Estimated by a model fitted to DFT

- P6/mmm SrAg5(0001) on Pm-3m Ti3AlC(100): ML-r2SCAN+rVV10 work of separation 2.23 J/m²
- MoC (10-10) [P-6m2]/Te2SO7 (010) [Pmn21]: ML-r2SCAN+rVV10 (remark: this method failed a lab check: work of separation) work of separation 0.44 J/m²
- Fm-3m Ag(100) on Pm-3m TaIr3(100): ML-r2SCAN+rVV10 work of separation 3.51 J/m²
- NdCd (111) [Pm-3m]/MoS2 (0001) [P63/mmc]: ML-r2SCAN+rVV10 (remark: this method failed a lab check: work of separation) work of separation 1.53 J/m²